Calculated results with some random noise added

alpha-Al2O3 (space group No. 167), complex formed by C at the Al position and an O interstitial (C_Al–O_i) by approximate HSE => (+/2+) charge transition level above the VBM 1.64 eV